compound; symmetry; system; method; remark; result
Hg2HfTe2Se; C2/m, no. 12; Ag_Hg, defect formation energy minimized over growth conditions; ML-r²SCAN with HSE06 band edges; further charges may be stable; ΔH_f (E_F = E_VBM + E_g/2) 0.21 eV
Ag2InGaTe2Se2; C2; interstitial Na; an ML model of the study of a defect (r²SCAN+rVV10, against HSE06's band edges); further charges may be stable; ΔE_f of the defect at midgap under optimal growth conditions for its formation 0.93 eV
Sr3WN4; Pmn21; Tm on Sr's site, in the growth that favours it most; ML-r²SCAN with HSE06 band edges; further charges may be stable; ΔH_f (E_F = E_VBM + E_g/2) 0.32 eV
LiGaW2O8; P2/c; Nb on W's site, in the growth that favours it most; ML-r²SCAN with HSE06 band edges; further charges may be stable; ΔH_f (E_F = E_VBM + E_g/2) 1.08 eV
Al4Ge3O12; C2/c, no. 15; Ge_i, defect formation energy minimized over growth conditions; ML-r²SCAN with HSE06 band edges; further charges may be stable; ΔH_f (E_F = E_VBM + E_g/2) 3.01 eV
AgCuZnWSe4; I-4; Cu on Zn's site, in the growth that favours it most; ML-r²SCAN+rVV10 with HSE06 band edges; further charges may be stable; ΔH_f (E_F = E_VBM + E_g/2) -0.04 eV
Cu2Ga2Te3S; C2, no. 5; Mg_Cu; an ML model of the study of a defect (r²SCAN+rVV10, against HSE06's band edges); further charges may be stable; ΔE_f of the defect at midgap under optimal growth conditions for its formation 1.11 eV
Sr3MoN4; Pmn21, no. 31; N_i, defect formation energy minimized over growth conditions; ML-r²SCAN with HSE06 band edges; further charges may be stable; ΔH_f (E_F = E_VBM + E_g/2) 2.16 eV
BaAg2SiSe4; I222; interstitial H; an ML model of the study of a defect (r²SCAN+rVV10, against HSE06's band edges); further charges may be stable; ΔE_f of the defect at midgap under optimal growth conditions for its formation 1.09 eV
CaCdF4; Pccn; interstitial Ca, in the growth that favours it most; ML-r²SCAN with HSE06 band edges; further charges may be stable; ΔH_f (E_F = E_VBM + E_g/2) 0.11 eV
LaHS; P-6m2, no. 187; V_H, defect formation energy minimized over growth conditions; ML-r²SCAN with HSE06 band edges; further charges may be stable; ΔH_f (E_F = E_VBM + E_g/2) -0.52 eV
RbBaInP2; C2/m, no. 12; Ba_P, defect formation energy minimized over growth conditions; ML-r²SCAN with HSE06 band edges; further charges may be stable; ΔH_f (E_F = E_VBM + E_g/2) 2.20 eV